- Fr3RbAs4 in Immm: ML-r2SCAN meta-GGA r2SCAN gap without SOC 0.59 eV
- La3YAl8 in P3m1: ML-r2SCAN meta-GGA Drude plasma energy (maximum over directions) 3.47 eV
- CoTaGe₄ in R3̄m: ML-r2SCAN meta-GGA hyperbolic window width 0.000 eV
- Nb4C2BiTe in P-6m2: ML-r2SCAN meta-GGA cell volume per atom 16.8 Å3/atom